Estimated by a model fitted to DFT

α-quartz SiO2 [P3221], As on Si's site next to Be on Si's site by surrogate HSE06 hybrid DFT → complex binding energy (neutral defects, energy cost of separating the pair) 3.96 eV